ML estimates for materials that may not exist (not simulated directly)

Q: What does ML-r²SCAN+rVV10 give for B-ended W<sub>2</sub>B (001) (CuAl2 type) covered by Sr (111) (remark: this method failed a lab check)?
A: The equilibrium contact angle is 0 °.

Q: What does ML-r²SCAN+rVV10 give for VSi<sub>2</sub> (11−21) (C40 type) covered by Ta (110) (remark: this method failed a lab check)?
A: The equilibrium contact angle is 55 °.